Estimates, from a fitted model

Columns: ML-estimated band gap [eV]; ML-estimated high-frequency dielectric constant; ML-estimated Debye temperature [K]
PrFeSe3 (Cmcm): 0.49 12.1 231
CsNaMoS$_{4}$: 2.20 4.32 170
Ce$_{4}$S$_{12}$Sn$_{3}$: 1.40 8.1 273
AlSe$_{0.85}$S$_{0.15}$: 2.44 6.5 272
EuS$_{0.25}$O$_{0.75}$: 1.21 6.9 311
Ba$_{3}$GaSe$_{4}$Br: 2.89 5.0 192
Mg0.17Mn0.83GeN2: 2.79 5.4 544
MnAlBiO$_{5}$: 1.81 5.4 432
Na$_{2}$Al$_{2}$GeSe$_{6}$: 2.75 4.77 195
LiTaCl$_{6}$: 3.67 3.60 176
Li$_{0.39}$Zn$_{0.8}$Ge$_{1.2}$Ga$_{0.61}$N$_{3}$: 3.19 4.83 587
Na$_{9}$N$_{1.5}$O$_{2.5}$: 1.74 3.35 397
Cs2TlS4Nb: 2.74 4.54 136
LiHf$_{0.64}$W$_{1.36}$O$_{6}$: 4.01 4.43 378
Al$_{0.07}$Ga$_{0.93}$As: 1.50 10.7 342
BaLi$_{6}$O$_{4}$: 5.73 3.13 562
FeCoTeO6: 1.93 5.6 557
Cs$_{0.9}$Rb$_{0.1}$F (Fm$\bar{3}$m): 9.60 2.18 172
tetralithium orthosilicate: 7.67 2.56 762
RbSmGe$_{0.25}$Si$_{0.75}$Se$_{4}$: 2.45 5.4 181
KYSe$_{2}$: 3.27 4.94 256
MnBiSe$_{2}$As: 0.64 15.1 183
LiTi0.7W1.3O6: 3.39 4.91 436
K0.4Cs1.6ZnSi3S8: 4.14 3.92 223
SnGeS$_{2}$: 1.37 11.4 240
InAs$_{0.94}$Sb$_{0.06}$: 0.35 12.5 243
B0.98Ga0.02: 1.82 8.6 1258
Br9K3Sb2: 2.48 4.19 141
La1.37Bi0.63S3: 1.41 9.2 260
GdB$_{63.36}$Sb$_{2.64}$: 1.21 8.5 915
RbEuGeS4 (P21): 1.72 5.2 198
ZnCd$_{9}$Tl$_{4}$Se$_{12}$: 1.76 6.7 161